Estimated by a model fitted to DFT

With ML-predicted r2SCAN, we obtain for Si(i) carrying total charge +4 in fluorite CaF2 a hopping barrier for long-range diffusion of 2.33 eV. Calculations on the +3 state of interstitial W in Al2O3 (θ-phase) with ML-predicted r2SCAN yield a migration energy of 1.72 eV. With surrogate r2SCAN, we obtain for P_i with charge +1 in germanium a migration barrier of 0.44 eV. With ML-predicted r2SCAN, we obtain for vacancy-assisted F on C sites (with V_C) [-1] in C (diamond-cubic) a long-range migration barrier of 5.29 eV. Calculations on F interstitial [+1] in Y2O3 (bixbyite) with ML-predicted HSE06 yield a diffusion barrier of 2.41 eV. Calculations on Zr_Si + V_Si complex, q = +1 in SiC (3C) with ML-r2SCAN yield a migration barrier of 5.93 eV. With ML-r2SCAN, we obtain for diffusing P interstitials with charge +3 in TiO2 (rutile) a migration barrier of 1.38 eV. With ML-r2SCAN, we obtain for N on the P site paired with a P vacancy in charge state -1 in zinc-blende GaP a migration barrier of 2.83 eV. With surrogate HSE06, we obtain for interstitial P atoms in the +1 charge state in MoS2 [P63/mmc] (bulk 2H) a kinetic barrier to long-range diffusion of 1.11 eV. With ML-HSE06, we obtain for the Sr_Mg-V_Mg pair with charge -2 in MgO (rock-salt) an activation energy for migration of 2.42 eV. With ML-r2SCAN meta-GGA, we obtain for interstitial vanadium diffusion in orthorhombic Si2N2O [Cmc21] (charge state +3) a migration barrier of 0.91 eV. Calculations on Si migration by the vacancy mechanism in HfO2 [Pca21] (polar orthorhombic, on O's site, paired with a vacancy of O, charge 0) with surrogate r2SCAN yield a migration barrier of 2.18 eV. Calculations on the Sn interstitial with charge +2 in WS2 [P63/mmc] (bulk 2H) with estimated r2SCAN yield a migration enthalpy of 1.47 eV. With ML-predicted r2SCAN, we obtain for Ba_N + V_N complex in rock-salt ZrN an activation energy for migration of 3.68 eV. With ML-predicted DFT (r2SCAN), we obtain for interstitial vanadium diffusion in α-quartz silica (+3 charge state) a migration barrier of 0.54 eV. With ML-estimated HSE06, we obtain for the +1 state of the Cr interstitial in litharge-type SnO a migration barrier of 0.63 eV. With ML-predicted r2SCAN, we obtain for mobile interstitial Hf in the +3 charge state in zinc-blende ZnSe a kinetic barrier to long-range diffusion of 1.48 eV. Calculations on W_i in the 0 charge state in GaN [P63mc] (wurtzite) with ML-estimated HSE06 yield a migration energy of 1.82 eV. With ML-r2SCAN, we obtain for Sc hopping via vacancies in Au [Fm-3m] (fcc, on Au's site, paired with a vacancy of Au) a migration barrier of 0.9 eV. Calculations on the interstitial Pt atom in charge state +2 in rhombohedral LiTaO3 with ML-r2SCAN yield a migration barrier of 1.94 eV. Calculations on vacancy-mediated boron diffusion in ZrO2 [P21/c] (monoclinic, on Zr's site, paired with a vacancy of Zr, charge -5) with estimated r2SCAN yield a migration barrier of 2.16 eV. Calculations on In interstitial [+3] in garnet Y3Al5O12 with ML-estimated r2SCAN yield a migration energy of 1.09 eV. With ML-predicted HSE06, we obtain for Re interstitial with charge +1 in SnO2 (rutile) a long-range migration barrier of 1.77 eV. Calculations on the +3 state of interstitial Sb in zircon, ZrSiO4 with ML-estimated HSE06 yield a migration barrier of 1.46 eV.